Estimates for ideal, clean interfaces

In(101) [I4/mmm] on MgAl2C2(10-11) [P-3m1] / ML-r2SCAN+rVV10 (remark: this method failed a lab check: work of separation) / work of separation 0.8 J/m²
Mo2B(101) [I4/mcm] on MoB(001) [I4_1/amd] / ML-r2SCAN+rVV10 / work of separation 5 J/m²